Estimates, from a fitted model

# ML-estimated formation enthalpy [eV/atom]; ML-estimated coefficient of thermal conductivity [W/(cm K)]
NbSi -0.64 0.288
YbIn₂Co₃ -0.22 0.129
Nb₃W₂ -0.06 0.84
Cs₃GdCl₆ -2.45 0.0078
GeB₂ -0.02 0.58
monoclinic Bi₈SbAlBr₉ (P2₁/c) -0.59 0.00370
Rb₅Mn₃Br₁₁ -1.69 0.0088
Ca₃TlCl₇ -2.42 0.0096
CeGeO₄ -2.84 0.080
Ba₄ZnAs₂IrO₁₂ -2.28 0.0166
K₂NaLaCl₆ -2.43 0.0095
Cl₄RbTi -2.08 0.0083
tetragonal KSeH (P4/nmm) -0.81 0.0204
Li₂₆Nb₄₉ 0.11 0.282
Ga3S4 -1.04 0.0253
HfFN -2.82 0.062
LuF₂ -3.63 0.117
VBi₃ -0.01 0.055
Tm₄ZnCo -0.30 0.0103
hexagonal Zn₀.₇₉Cd₀.₂₁O (P6₃mc) -1.68 0.129
SrTi₂Ni₆ -0.33 0.133
Rb₂PdCl₄ -1.65 0.0115
FeClS -0.81 0.0495
MgBr₃ -1.44 0.0123